{"compound": "hexagonal LuPt2B", "space_group": "P6_222", "system": "v_B×, B-rich", "method": "ML-DFT (r2SCAN)", "defect formation enthalpy ΔH_f [eV]": 1.35}
{"compound": "trigonal NaCaAlTeO6", "space_group": "P312", "system": "v_O×, O-rich", "method": "ML-DFT (r2SCAN)", "defect formation enthalpy ΔH_f [eV]": 3.31}
{"compound": "monoclinic ordered In0.75Al0.25N", "space_group": "Cm", "system": "v_In×, In-rich", "method": "ML-DFT (r2SCAN)", "defect formation enthalpy ΔH_f [eV]": 5.32}
{"compound": "tetragonal Al6Ge", "space_group": "P-4m2", "system": "v_Al×, Al-rich", "method": "ML-DFT (r2SCAN)", "defect formation enthalpy ΔH_f [eV]": 0.47}
{"compound": "orthorhombic CuGe2", "space_group": "Cmce", "system": "v_Ge×, Ge-rich", "method": "ML-DFT (r2SCAN)", "defect formation enthalpy ΔH_f [eV]": 0.29}
{"compound": "YRh2Ir3", "space_group": "P6/mmm", "system": "neutral Y vacancy, Y-rich", "method": "ML-DFT (r2SCAN)", "defect formation enthalpy ΔH_f [eV]": 5.61}
{"compound": "BaTaO3", "space_group": "Pm-3m", "system": "neutral O vacancy, O-rich", "method": "ML-DFT (r2SCAN)", "defect formation enthalpy ΔH_f [eV]": 6.91}
{"compound": "Pr2Pd2O5", "space_group": "P42/m", "system": "neutral O vacancy, O-rich", "method": "ML-DFT (r2SCAN)", "defect formation enthalpy ΔH_f [eV]": 3.46}
{"compound": "Cu2WSe2O2", "space_group": "P-42c", "system": "neutral Cu vacancy, Cu-rich", "method": "ML-r2SCAN+rVV10", "defect formation enthalpy ΔH_f [eV]": 0.79}
{"compound": "monoclinic Al2Si3N6", "space_group": "Cm", "system": "v_N×, N-rich", "method": "ML-DFT (r2SCAN)", "defect formation enthalpy ΔH_f [eV]": 5.07}
{"compound": "hexagonal ScCuSn", "space_group": "P-62m", "system": "v_Cu×, Cu-rich", "method": "ML-DFT (r2SCAN)", "defect formation enthalpy ΔH_f [eV]": 0.79}
{"compound": "rhombohedral GaF3", "system": "v_Ga×, Ga-rich", "method": "ML-DFT (r2SCAN)", "defect formation enthalpy ΔH_f [eV]": 14.76}
{"compound": "monoclinic C2H10Ce2F10N2", "space_group": "C2/c", "system": "v_N×, N-rich", "method": "ML-r2SCAN+rVV10", "defect formation enthalpy ΔH_f [eV]": 1.18}
{"compound": "trigonal ScAl4C4", "space_group": "P-3m1", "system": "v_C×, C-rich", "method": "ML-DFT (r2SCAN)", "defect formation enthalpy ΔH_f [eV]": -0.09}
{"compound": "monoclinic Nb3MoTe8", "space_group": "Pm", "system": "v_Nb×, Nb-rich", "method": "ML-r2SCAN+rVV10", "defect formation enthalpy ΔH_f [eV]": 3.34}
{"compound": "trigonal CaLi2S2", "space_group": "P3", "system": "v_S×, S-rich", "method": "ML-DFT (r2SCAN)", "defect formation enthalpy ΔH_f [eV]": 5.25}
{"compound": "Sc3GaN2", "space_group": "P63/mmc", "system": "neutral N vacancy, N-rich", "method": "ML-DFT (r2SCAN)", "defect formation enthalpy ΔH_f [eV]": 5.00}
{"compound": "tetragonal Al2SiS", "space_group": "I-42d", "system": "v_S×, S-rich", "method": "ML-r2SCAN+rVV10", "defect formation enthalpy ΔH_f [eV]": 4.26}
{"compound": "cubic Ti3MnZn2N", "space_group": "Fd-3m", "system": "v_N×, N-rich", "method": "ML-DFT (r2SCAN)", "defect formation enthalpy ΔH_f [eV]": 4.59}
{"compound": "hexagonal BiTa3S6", "space_group": "P-62m", "system": "v_S×, S-rich", "method": "ML-r2SCAN+rVV10", "defect formation enthalpy ΔH_f [eV]": 3.33}
{"compound": "cubic Nd3Sc2Al3O12", "space_group": "Ia-3d", "system": "v_Al×, Al-rich", "method": "ML-DFT (r2SCAN)", "defect formation enthalpy ΔH_f [eV]": 12.20}
{"compound": "rhombohedral Y8BTe3Se3", "space_group": "R-3m", "system": "v_Se×, Se-rich", "method": "ML-r2SCAN+rVV10", "defect formation enthalpy ΔH_f [eV]": 4.88}
{"compound": "monoclinic LaAlSe2", "space_group": "P2_1/c", "system": "v_Se×, Se-rich", "method": "ML-DFT (r2SCAN)", "defect formation enthalpy ΔH_f [eV]": 3.74}
{"compound": "trigonal Ta2C", "space_group": "P-31m", "system": "v_C×, C-rich", "method": "ML-DFT (r2SCAN)", "defect formation enthalpy ΔH_f [eV]": 2.99}
{"compound": "ZnRhAs2", "space_group": "Pnma", "system": "neutral Zn vacancy, Zn-rich", "method": "ML-DFT (r2SCAN)", "defect formation enthalpy ΔH_f [eV]": 0.98}
{"compound": "tetragonal La3AgGa2", "space_group": "P4/mmm", "system": "v_La×, La-rich", "method": "ML-DFT (r2SCAN)", "defect formation enthalpy ΔH_f [eV]": 1.89}
{"compound": "rhombohedral Al2GeSe", "space_group": "R-3m", "system": "v_Se×, Se-rich", "method": "ML-r2SCAN+rVV10", "defect formation enthalpy ΔH_f [eV]": 4.03}
{"compound": "rhombohedral CuOCN", "space_group": "R3m", "system": "v_N×, N-rich", "method": "ML-DFT (r2SCAN)", "defect formation enthalpy ΔH_f [eV]": 2.88}
{"compound": "PdZr5Mo12O48", "space_group": "P-3", "system": "neutral Mo vacancy, Mo-rich", "method": "ML-DFT (r2SCAN)", "defect formation enthalpy ΔH_f [eV]": 11.36}
{"compound": "orthorhombic Li2MnSiS4", "space_group": "Pna2_1", "system": "v_S×, S-rich", "method": "ML-hybrid DFT (HSE06)", "defect formation enthalpy ΔH_f [eV]": 3.33}
{"compound": "orthorhombic Mg2ZrCu4Ni3", "space_group": "Cmm2", "system": "v_Ni×, Ni-rich", "method": "ML-DFT (r2SCAN)", "defect formation enthalpy ΔH_f [eV]": 1.12}
{"compound": "tetragonal Zr3ZnBi2RhO8", "space_group": "I-4m2", "system": "v_O×, O-rich", "method": "ML-DFT (r2SCAN)", "defect formation enthalpy ΔH_f [eV]": 4.70}